Surrogate-model predictions

1. monoclinic HfO₂, beryllium interstitial adjacent to hafnium-site niobium (Beᵢ–Nb_Hf): ML-predicted HSE06 (remark: shallow levels aren't counted) (+/2+) double donor level above the valence band 3.62 eV
2. diamond cubic Si (Fd-3m), Pt on Si's site next to interstitial Co: ML-HSE06 (remark: shallow levels aren't counted) acceptor ionization energy (-/0) 0.86 eV